Estimated by a model fitted to DFT

ML-predicted hybrid DFT (HSE06) gives interstitial Cu next to interstitial Cu in monoclinic HfO2 in P21/c (remark: shallow levels aren't counted) a trap level Et − Ev (+2/0) of 4.41 eV.

estimated DFT (r2SCAN) gives Zr-vacancy-assisted migration of Zr-site Fe in zirconia in P42/nmc, No. 137 (tetragonal, -4 charge state) a migration barrier of 2.77 eV.

ML-DFT (r2SCAN) gives N-vacancy-assisted migration of N-site C in aluminum nitride in P63mc, No. 186 (wurtzite, -2 charge state) a migration barrier of 4.8 eV.

ML-predicted hybrid DFT (HSE06) predicts that a defect pair of a substitutional Cu impurity at the Ge site and interstitial C in rutile germanium dioxide (remark: shallow levels aren't counted) has a trap level Et − Ev (+3/+2) of 0.22 eV.

estimated hybrid DFT (HSE06) predicts that a defect pair of a substitutional Cl impurity at the As site and a substitutional Si impurity at the Ga site in zinc-blende gallium arsenide in F-43m, No. 216 has a pairing energy (energy cost of separating the pair) for p-type limit, EF = Ev of -0.8 eV.

estimated hybrid DFT (HSE06) predicts that Be on Ga's site next to Zr on Ga's site in zinc-blende GaP in F-43m has a pairing energy (energy cost of separating the pair) for neutral defects of 2.27 eV.

ML-estimated hybrid DFT (HSE06) predicts that a defect pair of interstitial Cl and interstitial vanadium in diamond cubic silicon (remark: shallow levels aren't counted) has a trap level Et − Ev (+2/+1) of 0.43 eV.

surrogate hybrid DFT (HSE06) predicts that a defect pair of a substitutional P impurity at the Be site and a vacant Be site in alpha-beryllium oxide has a pairing energy (energy cost of separating the pair) for neutral defects of 8.57 eV.